Calculated results with some random noise added

Calculations on a Ca_Al substitution next to a Hf_Al substitution in wurtzite AlN with approximate HSE06 yield a ε(0/-1) above the valence band maximum of 5.23 eV.

With approximate HSE06, we obtain for the F_O-V_N pair in sinoite (Si2N2O) (remark: F_O–v_N(0) can rearrange into a lower defect; F_O–v_N can rearrange into a lower defect) a transition level above valence band (+2/0) of 2.1 eV.